Approximate values: calculated results with some random noise added.

Applied to F diffusing interstitially in cobalt metal (Co) (P63/mmc, No. 194, hcp), approximate r2SCAN gives the 3D migration barrier as 0.3 eV.
The predicted relative energy (Si site in the 2nd Si atomic layer vs. main interface site) for the GaP/Si(001) heterojunction with Bi replacing an interfacial Si atom (1.69×10¹⁴ per cm²), using approximate r2SCAN, is about 0.0 eV.
Turning to a defect pair of a C substitutional on O and a Nb substitutional on Hf (CO–NbHf) in monoclinic hafnium(IV) oxide (P21/c, No. 14), the approximate r2SCAN lowest energy found at a separation of 4.24 Å relative to the nearest-neighbor pair (charge state -1) amounts to 1.3 eV.
Note that the approximate HSE06 binding energy for neutral pair from neutral constituents (positive means attraction) for a defect pair of substitutional B and interstitial Mn (B_Si–Mn_i) in elemental silicon (Si) is 1.8 eV.
For the ΔE_seg (bulk reference) of P for Si in the film (site 6, with 9 Ti as neighbours) at a contact of amorphous Ti0.62(Si,Ge)0.38 on Si0.5Ge0.5, sample 1, approximate HSE06 with spin–orbit coupling yields about -1.4 eV.
The approximate r2SCAN+rVV10 with HSE06 band edges functional places the n-type barrier height for the Mo(110)/ML SnSe junction (remark: the sheet didn't stay whole; this method failed a lab check: a barrier's change between two contacts, against spectra) at about 0.7 eV.
For reference, the approximate HSE06 binding energy for neutral pair from neutral constituents (positive means attraction) for a defect pair of substitutional P and interstitial O (P_Ge–O_i) in germanium (Ge) is about 0.5 eV.
For a system consisting of vacancy-assisted diffusion of substitutional Al on Cd sites in cadmium(II) telluride (CdTe) (charge state -1), the approximate r2SCAN highest saddle-point energy for solute jumps is 1.30 eV.
In the approximate HSE06 description of a defect pair of a C substitutional on Si and a vacant Si site (CSi–VSi) in beta-trisilicon tetranitride (remark: C_Si–v_Si(-4) may not be converged; some electrons of C_Si–v_Si(-6) may be the host's own; C_Si–v_Si(-6) may not be converged; C_Si–v_Si can rearrange into a lower defect), the (-4/-6) level's depth below the conduction band minimum is 0.5 eV.
When the Zn0.8125Cd0.1875O/ZnO heterojunction, pseudomorphic on ZnO(10−10) is treated with approximate HSE06 with spin–orbit coupling, the ΔE_c (ZnO relative to Cd0.1875Zn0.8125O) is 0.41 eV.
Result for the Ru(10-11) GB with C_i at site 1 and C_i at site 2, approximate r2SCAN (VASP, on a learned potential's structure, cutoff ev: 450, mesh ang: 32, semicore: True) level, GB segregation energy E_seg per defect: -0.76 eV.
As for vanadium migration by the vacancy mechanism in Rh (Fm-3m, fcc, on Rh's site, paired with a vacancy of Rh), the vacancy formation energy with approximate r2SCAN comes out at 2.1 eV.
What does approximate r2SCAN+rVV10 with HSE06 band edges give for the ΔE_c (Y3TaO7 relative to CaMg2As2) of trigonal CaMg2As2(0001) with an orthorhombic Y3TaO7(110) overlayer? about 0.34 eV.
For the binding energy for neutral pair from neutral constituents (positive means attraction) for a defect pair of an O substitutional on C and a P substitutional on Si (OC–PSi) in 3C-carborundum (F-43m, No. 216), the approximate HSE06 value is about 0.92 eV.
The approximate r2SCAN number for the lowest energy found at a separation of 4.56 Å relative to the nearest-neighbor pair (charge state +1) of Ag on Zn's site next to Sn on Zn's site in wurtzite ZnO (P63mc) is about 0.28 eV.
Q: What is the approximate r2SCAN highest saddle-point energy for solute jumps for vacancy-assisted diffusion of substitutional Sn on Ni sites in nickel (Ni)? A: 0.3 eV.
